Machine-learning estimates for known or invented materials:

Mn-Ag-Zn compound MnAg2Zn (Fm-3m) by ML-DFT (r2SCAN) => imaginary part of the relative permittivity at 633 nm 4.7